Predictions of a model fitted to DFT for known or invented materials

ML-r2SCAN+rVV10 run on C₁₄FNaO₂Rb₁₂ (#7) finished: hole mass = 6.3 m_e
ML-r2SCAN+rVV10 run on a-Sr–Si–Al–O–N (16.9 at.% Sr, 14.8 at.% Si, 10.6 at.% Al, 48.5 at.% O and 9.2 at.% N) (remark: a learned potential made the glass) finished: density = 3.55 g/cm³
ML-r2SCAN run on GeK₂O₄Ru (#7) finished: estimated band gap = 1.03 eV
ML-r2SCAN+rVV10 run on Y(0001) contact to monolayer PtSe₂ finished: unrelaxed work of separation = 3.20 J/m²
ML-r2SCAN+rVV10 run on 2L-FeCl₃ (remark: this method failed a lab check) finished: work of separation = 0.192 J/m²
ML-r2SCAN with HSE06's shift run on amorphous Si79Zr21 oxynitride with 52% N (remark: a learned potential made the glass; this method failed a lab check) finished: estimated Tauc gap = 3.73 eV
an ML model of the study of adsorption in HSE06+D4 (starting from r2SCAN+rVV10's structures) run on AuPSr (#62), (101) facet finished: adsorption energy of O by HSE06+D4 = -0.25 eV
ML-HSE06 run on Co2As2O7 (P-421c) finished: estimated band gap = 3.66 eV
ML-r2SCAN run on Fe₈Pt (#139) finished: formation energy = -0.10 eV per atom
ML-r2SCAN run on Cr₃Ni₂Rh₆ (#2), (1̄12) facet finished: work function = 4.73 eV
ML-r2SCAN+U run on F₈LaP₂V (#5) finished: estimated band gap = 1.20 eV
ML-r2SCAN run on HfNi2Si2 on InAlAs2(110) finished: interface energy = 1.19 J/m²
ML-HSE06 run on tellurium (Te) (#152), substitutional Sb impurity (remark: further charges may be stable) finished: transition level above valence band (0/-1) = 0.00 eV
ML-r2SCAN run on HfIr₂Sn (#225), (110) facet finished: work function = 4.31 eV
ML-r2SCAN run on a-SiO₂/(Mo,Ce)Ox/a-HfO₂ (Mo:Ce = 75:25 in the interlayer) (remark: a learned potential made the glass; this method failed a lab check; the HfO2 is largely crystalline) finished: threshold shift = -0.395 V
ML-r2SCAN+rVV10 with HSE06 band edges run on Pb(100) contact to monolayer α-In₂Se₃ (tetrahedral In down) (remark: this method failed a lab check) finished: electron barrier = 0.16 eV
ML-r2SCAN+rVV10 with HSE06 band edges run on Cd(0001) contact to monolayer Bi₂Te₃ (remark: this method failed a lab check) finished: electron barrier = -0.80 eV
ML-r2SCAN run on iridium (Ir) (#225), dilute limit of Mg doping finished: heat of solution from its element = -0.77 eV
ML-r2SCAN run on lithium magnesium nitride (LiMgN) (#62) finished: formation energy = -0.76 eV per atom
ML-r2SCAN+rVV10 run on amorphous Hf67Ti17Mg9Ta7 oxide (remark: a learned potential made the glass) finished: formation energy = -3.56 eV/atom
ML-r2SCAN run on HfNa₆O₅ (#107) finished: mean electron effective mass = 0.48 electron masses
ML-HSE06 run on MgO₈V₃ (#12), (001) facet, from the bulk band edges finished: ionization potential = 7.46 eV
ML-r2SCAN run on LaPb₃V₃Y (#221) finished: plasma frequency = 2.15 eV
ML-r2SCAN run on a-GeAsTeSe (atomic ratio Ge:As:Te:Se = 29:21:13:37) (remark: a learned potential made the glass) finished: static dielectric constant = 14.0